{"compound": "HfBa2Se3", "space_group": "Immm, orthorhombic", "method": "ML-r2SCAN+rVV10", "interband ε2 (3 eV)": 2.04}
{"compound": "TiTa3Re4", "space_group": "R-3m", "method": "ML-r2SCAN meta-GGA", "interband ε2 (3 eV)": 23.3}
{"compound": "ZnY3", "space_group": "Pm-3m, cubic", "method": "ML-r2SCAN meta-GGA", "interband ε2 (3 eV)": 9.0}
{"compound": "Al4PtIrBa2", "space_group": "Amm2, orthorhombic", "method": "ML-r2SCAN meta-GGA", "interband ε2 (3 eV)": 7.9}
{"compound": "Hf5PdRu4", "space_group": "P4/mmm", "method": "ML-r2SCAN meta-GGA", "interband ε2 (3 eV)": 13.5}
{"compound": "AlHgS", "space_group": "Pmmn, orthorhombic", "method": "ML-r2SCAN+rVV10", "interband ε2 (3 eV)": 8.2}
{"compound": "Al4Ca6Ge3PSe3N2", "space_group": "I4mm, tetragonal", "method": "ML-r2SCAN meta-GGA", "interband ε2 (3 eV)": 8.7}
{"compound": "Ag2SF", "space_group": "Imma, orthorhombic", "method": "ML-r2SCAN meta-GGA", "interband ε2 (3 eV)": 2.10}
{"compound": "Zr3HfSi4", "space_group": "Pm, monoclinic", "method": "ML-r2SCAN meta-GGA", "interband ε2 (3 eV)": 13.5}
{"compound": "Sc7Pd2Zr2La", "space_group": "R-3m, rhombohedral", "method": "ML-r2SCAN meta-GGA", "interband ε2 (3 eV)": 10.4}
{"compound": "SrLaGa3", "space_group": "Cmcm", "method": "ML-r2SCAN meta-GGA", "interband ε2 (3 eV)": 10.7}
{"compound": "Er2FeNb4Sn", "space_group": "P4/mmm", "method": "ML-r2SCAN meta-GGA", "interband ε2 (3 eV)": 16.9}
{"compound": "La2CuAu3Ga4", "space_group": "P-4m2", "method": "ML-r2SCAN meta-GGA", "interband ε2 (3 eV)": 8.8}
{"compound": "Ga6Al6Y", "space_group": "Immm, orthorhombic", "method": "ML-r2SCAN meta-GGA", "interband ε2 (3 eV)": 12.8}
{"compound": "GaZnSrSi5As2", "space_group": "P3m1, trigonal", "method": "ML-r2SCAN meta-GGA", "interband ε2 (3 eV)": 13.4}
{"compound": "Sn3AgZr5", "space_group": "P6_3/mcm, hexagonal", "method": "ML-r2SCAN meta-GGA", "interband ε2 (3 eV)": 13.1}
{"compound": "La8As3Te4O", "space_group": "R-3m, rhombohedral", "method": "ML-r2SCAN+rVV10", "interband ε2 (3 eV)": 6.23}
{"compound": "TiMgCaGe2", "space_group": "R3m, rhombohedral", "method": "ML-r2SCAN meta-GGA", "interband ε2 (3 eV)": 13.6}
{"compound": "Ge32Te21Se8S3", "space_group": "P-3m1, trigonal", "method": "ML-r2SCAN+rVV10", "interband ε2 (3 eV)": 22.1}
{"compound": "PbW4Ta", "space_group": "P4/nmm, tetragonal", "method": "ML-r2SCAN meta-GGA", "interband ε2 (3 eV)": 20.9}
{"compound": "GaAl2Pd4Mn", "space_group": "P4/mmm, tetragonal", "method": "ML-r2SCAN meta-GGA", "interband ε2 (3 eV)": 7.9}
{"compound": "Ru3Sn10Fe6In4", "space_group": "P-62m, hexagonal", "method": "ML-r2SCAN meta-GGA", "interband ε2 (3 eV)": 19.3}
{"compound": "PtSn2Co4Zr2", "space_group": "P-62m, hexagonal", "method": "ML-r2SCAN meta-GGA", "interband ε2 (3 eV)": 18.1}
{"compound": "GaZrNi2", "space_group": "P6_3/mmc, hexagonal", "method": "ML-r2SCAN meta-GGA", "interband ε2 (3 eV)": 17.1}
{"compound": "Pd4Fe3Al3Ti6", "space_group": "P6_3/mmc, hexagonal", "method": "ML-r2SCAN meta-GGA", "interband ε2 (3 eV)": 16.4}
{"compound": "MgRuGe", "space_group": "Imm2", "method": "ML-r2SCAN meta-GGA", "interband ε2 (3 eV)": 13.4}
{"compound": "SnNb3Au4La2", "space_group": "I-42m, tetragonal", "method": "ML-r2SCAN meta-GGA", "interband ε2 (3 eV)": 12.7}
{"compound": "Np2In3Pd18Pt7", "space_group": "P-62m", "method": "ML-r2SCAN meta-GGA", "interband ε2 (3 eV)": 12.9}
{"compound": "TaGeRu2", "space_group": "Cmcm, orthorhombic", "method": "ML-r2SCAN meta-GGA", "interband ε2 (3 eV)": 26.2}
{"compound": "RuCoO3", "space_group": "Im-3, cubic", "method": "ML-r2SCAN+U", "interband ε2 (3 eV)": 5.60}
{"compound": "Zr3Sc2Mo5Ir5", "space_group": "P4mm", "method": "ML-r2SCAN meta-GGA", "interband ε2 (3 eV)": 21.1}
{"compound": "Pd5IrY4", "space_group": "C2/m, monoclinic", "method": "ML-r2SCAN meta-GGA", "interband ε2 (3 eV)": 11.9}